Within ML-r2SCAN and r2SCAN+rVV10, LaPS4 (I41/acd) is found to have a static dielectric constant of 9.8.
Ba2Tb2O5 (Pnma) was studied in ML-r2SCAN, where its static dielectric constant equals 17.7.
Within ML-r2SCAN, SrH$_{2}$ (No. 136) is found to have a static dielectric constant of 9.1.
RbCdSbS3 (C2/c) was studied in ML-r2SCAN, where its static dielectric constant equals 11.2.
Within ML-r2SCAN and r2SCAN+rVV10, SiClF$_{3}$ (No. 4) is found to have a static dielectric constant of 3.62.
Within ML-r2SCAN and r2SCAN+rVV10, Gd$_{2}$MoH$_{2}$I$_{3}$Br$_{4}$ (No. 194) is found to have a static dielectric constant of 7.4.
Within ML-r2SCAN+U and HSE06, Ca$_{3}$Fe$_{2}$(ReO$_{3}$)$_{6}$ (No. 167) is found to have a static dielectric constant of 18.7.
Sb4TeSe5 (P21) was studied in ML-r2SCAN and r2SCAN+rVV10, where its static dielectric constant equals 50.8.
Within ML-r2SCAN and r2SCAN+rVV10, Y$_{2}$BeZnS$_{5}$ (No. 8) is found to have a static dielectric constant of 14.5.
Within ML-HSEsol, CdAl$_{4}$Te$_{7}$ (No. 5) is found to have a static dielectric constant of 9.3.
Sb$_{3}$AsTe$_{6}$ (No. 26) was studied in ML-r2SCAN and r2SCAN+rVV10, where its static dielectric constant equals 91.
Within ML-r2SCAN and r2SCAN+rVV10, Cs7O2I3 (Cmmm) is found to have a static dielectric constant of 8.6.
Within ML-r2SCAN+U and HSE06, Y$_{2}$TiMnO$_{6}$ (No. 14) is found to have a static dielectric constant of 28.0.
Cs$_{2}$TcF$_{6}$ (No. 164) was studied in ML-r2SCAN and HSE06, where its static dielectric constant equals 6.12.
Dy3MgGaS7 (C2) was studied in ML-r2SCAN and HSE06, where its static dielectric constant equals 15.4.
CaHgMo2O8 (P2/c) was studied in ML-r2SCAN and r2SCAN+rVV10, where its static dielectric constant equals 14.0.
Tl$_{2}$Ag$_{2}$SnTe$_{4}$ (No. 4) was studied in ML-r2SCAN and r2SCAN+rVV10, where its static dielectric constant equals 25.5.
Within ML-r2SCAN, Ca$_{2}$Ti$_{7}$O$_{16}$ (No. 148) is found to have a static dielectric constant of 70.
Within ML-r2SCAN, HfTiON$_{2}$ (No. 2) is found to have a static dielectric constant of 37.9.
MnMo(PO4)2 (P21/m) was studied in ML-r2SCAN+U and HSE06, where its static dielectric constant equals 7.9.
VWO$_{5}$ (No. 146) was studied in ML-r2SCAN+U and HSE06, where its static dielectric constant equals 23.0.
Within ML-r2SCAN, Zr$_{3}$Zn$_{2}$SnGeN$_{8}$ (No. 156) is found to have a static dielectric constant of 28.6.
Within ML-r2SCAN, MnSO$_{3}$ (No. 11) is found to have a static dielectric constant of 9.2.
Within ML-r2SCAN, MgZrRh$_{2}$S$_{5}$ (No. 1) is found to have a static dielectric constant of 21.7.
TiFe$_{2}$SnSb$_{2}$O$_{12}$ (No. 1) was studied in ML-r2SCAN+U and HSE06, where its static dielectric constant equals 18.7.
Within ML-r2SCAN0, Ga$_{4}$Ti$_{5}$O$_{16}$ (No. 12) is found to have a static dielectric constant of 34.0.
Within ML-r2SCAN, Sc12TeAs2N6O14 (Cc) is found to have a static dielectric constant of 19.9.
Within ML-r2SCAN and HSE06, Ce$_{6}$Al$_{2}$Pb$_{2}$S$_{7}$O$_{7}$ (No. 2) is found to have a static dielectric constant of 26.2.
Sn$_{6}$O$_{11}$ (No. 1) was studied in ML-r2SCAN+U, with HSE06's ε∞, where its static dielectric constant equals 15.4.
Within ML-r2SCAN, senarmontite (Sb$_{2}$O$_{3}$) is found to have a static dielectric constant of 12.4.
Sr$_{7}$CaIr$_{2}$O$_{12}$ (No. 155) was studied in ML-PBEsol+U, where its static dielectric constant equals 16.4.
Within ML-r2SCAN+U and HSE06, Rb$_{2}$NaTiCl$_{6}$ (No. 71) is found to have a static dielectric constant of 7.8.